Properties predicted by machine learning for known or invented materials (not first-principles results)

| compound | symmetry | method | ionisation energy [eV] |
|---|---|---|---|
| tetragonal Se₄SiZn₂(112) slab | I4̄2m, #121 | ML-r²SCAN+rVV10 | 6.10 |
| orthorhombic CrN₄Zn₃(120) slab | Pmn2₁, #31 | ML-r²SCAN | 5.30 |
| triclinic CaH₆LiRh(011) slab | P1̄, #2 | ML-r²SCAN+rVV10 | 5.75 |
| orthorhombic F₈HfLi₄(111) slab | Pnma, #62 | ML-r²SCAN | 8.61 |